Neural-network predictions:

[ML-r²SCAN] Cu4Te3SCl4O10 in P-4, #81, at a temperature of 300 K: monoisotopic lattice thermal conductivity = 0.83 W/m·K